Estimated by a model fitted to DFT

Within ML-hybrid DFT (HSE06), Ge replacing Ga paired with Sr replacing Ga (GeGa–SrGa) in wurtzite GaN (P6₃mc) is found to have a binding energy (positive if bound) for Fermi energy at the conduction band edge of 0.55 eV.
La replacing Si paired with a F interstitial defect (La_Si–Fᵢ) in zircon-type ZrSiO₄ was studied in surrogate hybrid DFT (HSE06) (remark: shallow levels aren't counted), where its (1+/0) charge transition level above the VBM equals 0.77 eV.
N replacing O paired with Te replacing O (NO–TeO) in α-quartz SiO₂ (P3₂21) was studied in ML-predicted hybrid DFT (HSE06), where its binding energy (positive if bound) for N_O• + Te_O•• → (N_O-Te_O)••• equals 1.41 eV.
Within surrogate hybrid DFT (HSE06), Hf replacing Ga paired with an O vacancy (HfGa–VO) in monoclinic InGaZnO₄ (P2/m) (chemically ordered alloy) (remark: shallow levels aren't counted) is found to have a (3+/1+) charge transition level above the VBM of 2.33 eV.
Within ML-hybrid DFT (HSE06), Na replacing Hf paired with Y replacing Zr (NaHf–YZr) in monoclinic ordered Hf₀.₅Zr₀.₅O₂ (Pc) (chemically ordered alloy) (remark: shallow levels aren't counted) is found to have a (0/1-) charge transition level above the VBM of 1.06 eV.
Migration of the As interstitial in zinc-blende ZnSe (q=+1) was studied in ML-predicted hybrid DFT (HSE06), where its migration barrier equals 0.66 eV.
Within surrogate hybrid DFT (HSE06), Si at a substitutional site paired with a Mn interstitial defect (Si_C–Mnᵢ) in cubic diamond (C) is found to have a binding energy (positive if bound) for Fermi energy at the conduction band edge of 0.88 eV.
C replacing N paired with a Fe interstitial defect (C_N–Feᵢ) in wurtzite AlN (P6₃mc) was studied in ML-hybrid DFT (HSE06) (remark: shallow levels aren't counted), where its (3+/2+) charge transition level above the VBM equals 0.15 eV.
Al replacing B paired with As replacing B (AlB–AsB) in hexagonal BN was studied in ML-predicted hybrid DFT (HSE06) (remark: shallow levels aren't counted), where its (1-/2-) charge transition level above the VBM equals 5.01 eV.
Within ML-predicted hybrid DFT (HSE06), Be replacing In paired with a native O interstitial (Be_In–Oᵢ) in cubic In₂O₃ (remark: shallow levels aren't counted) is found to have a (2+/1+) charge transition level above the VBM of 0.49 eV.
Within surrogate hybrid DFT (HSE06), Cu replacing Hf paired with an O vacancy (CuHf–VO) in m-HfO₂ (remark: shallow levels aren't counted) is found to have a (1-/3-) charge transition level above the VBM of 4.63 eV.
Migration of the Na interstitial in rhombohedral LiTaO₃ (q=+1) was studied in estimated hybrid DFT (HSE06), where its migration barrier equals 1.68 eV.
Within ML-hybrid DFT (HSE06), La on Ga's site next to interstitial Fe in zinc-blende GaAs (F-43m) is found to have a binding energy (positive if bound) for La_Ga× + Feᵢ× → (La_Ga-Feᵢ)× of 0.17 eV.
Re replacing Mo paired with Ti replacing Mo (ReMo–TiMo) in 2H-MoS₂ was studied in ML-predicted hybrid DFT (HSE06), where its binding energy (positive if bound) for Re_Mo• + Ti_Mo′′ → (Re_Mo-Ti_Mo)′ equals 0.84 eV.
C on Si's site next to a vacancy of Si in HfSiO4 (I41/amd) was studied in surrogate hybrid DFT (HSE06), where its binding energy (positive if bound) for C_Si•• + V_Si× → (C_Si-V_Si)•• equals 0.98 eV.
Ag replacing Zr paired with Al replacing Zr (AgZr–AlZr) in monoclinic ZrO₂ was studied in estimated hybrid DFT (HSE06) (remark: shallow levels aren't counted), where its (2-/3-) charge transition level above the VBM equals 2.23 eV.
Within ML-predicted hybrid DFT (HSE06), Ca replacing Ga paired with Si replacing Ga (CaGa–SiGa) in beta-Ga₂O₃ (remark: shallow levels aren't counted) is found to have a (1+/0) charge transition level above the VBM of 0.53 eV.
As on Al's site next to F on O's site in α-Al2O3 (R-3c) was studied in ML-hybrid DFT (HSE06), where its binding energy (positive if bound) for As_Al• + F_O• → (As_Al-F_O)•• equals -0.15 eV.
Within ML-estimated hybrid DFT (HSE06), K replacing In paired with Nb replacing In (KIn–NbIn) in ZB InP is found to have a binding energy (positive if bound) for K_In′′ + Nb_In•• → (K_In-Nb_In)× of 1.33 eV.
Bi replacing C paired with a native C interstitial (Bi_C–Cᵢ) in 4H-SiC was studied in estimated hybrid DFT (HSE06), where its binding energy (positive if bound) for Bi_C• + Cᵢ•• → (Bi_C-Cᵢ)••• equals -0.31 eV.
Within surrogate hybrid DFT (HSE06), Al replacing Sn paired with a Mn interstitial defect (Al_Sn–Mnᵢ) in rutile SnO₂ is found to have a binding energy (positive if bound) for Al_Sn× + Mnᵢ••• → (Al_Sn-Mnᵢ)••• of 2.18 eV.
Pd on Si's site next to Se on Si's site in diamond cubic Si (Fd-3m) was studied in ML-hybrid DFT (HSE06), where its binding energy (positive if bound) for Fermi energy at the conduction band edge equals 1.24 eV.
Within estimated hybrid DFT (HSE06), W replacing Be paired with Zr replacing Be (WBe–ZrBe) in wurtzite BeO (P6₃mc) is found to have a binding energy (positive if bound) for W_Be•• + Zr_Be•• → (W_Be-Zr_Be)•••• of -2.28 eV.
Within ML-DFT (r2SCAN), migration of the I interstitial in orthorhombic Si₂N₂O (q=+1) is found to have a migration barrier of 0.75 eV.
Within ML-predicted DFT (r2SCAN), diffusion of the Ga_Ni-V_Ni complex in fluorite-type NiSi₂ is found to have a migration barrier of 3.42 eV.
Within surrogate hybrid DFT (HSE06), P replacing Ge paired with a Cr interstitial defect (P_Ge–Crᵢ) in zinc-blende Si₀.₅Ge₀.₅ (chemically ordered alloy) (remark: shallow levels aren't counted) is found to have a (1+/0) charge transition level above the VBM of 0.95 eV.
Within surrogate hybrid DFT (HSE06), diffusion of the As_Sc-V_Sc complex in bixbyite Sc₂O₃ (q=-1) is found to have a migration barrier of 2.66 eV.
Within surrogate hybrid DFT (HSE06), Ti replacing Mg paired with a Cu interstitial defect (Ti_Mg–Cuᵢ) in cubic MgO (Fm3̄m) is found to have a binding energy (positive if bound) for Ti_Mg•• + Cuᵢ•• → (Ti_Mg-Cuᵢ)•••• of -1.46 eV.
Within ML-estimated hybrid DFT (HSE06), C on Ti's site next to Si on O's site in rutile TiO2 (P42/mnm) (remark: shallow levels aren't counted) is found to have a (7+/6+) charge transition level above the VBM of 0.09 eV.
Within estimated DFT (r2SCAN), migration of the Nb interstitial in rhombohedral YOF (q=+1) is found to have a migration barrier of 1.6 eV.
Within estimated hybrid DFT (HSE06), C replacing O paired with Mn replacing Sr (CO–MnSr) in antiferrodistortive SrTiO₃ is found to have a binding energy (positive if bound) for C_O•••••• + Mn_Sr× → (C_O-Mn_Sr)•••••• of 1.08 eV.
Mo replacing Ga paired with Sc replacing Ga (MoGa–ScGa) in CuAu-type In₀.₅Ga₀.₅As (chemically ordered alloy) was studied in ML-hybrid DFT (HSE06) (remark: shallow levels aren't counted), where its (1+/0) charge transition level above the VBM equals 0.49 eV.